# Neural-network predictions for known or invented materials (not first-principles results)

non-crystalline SiLaTaO$_x$ (Si:La:Ta = 70:24:6) / an ML model of a learned potential / density: 3.55 g/cm³
Y$_2$MgSnC (yttrium magnesium tin carbide) in P4/mmm / ML-r²SCAN (remark: without LO-TO splitting) / highest zone-center phonon: 451 cm-1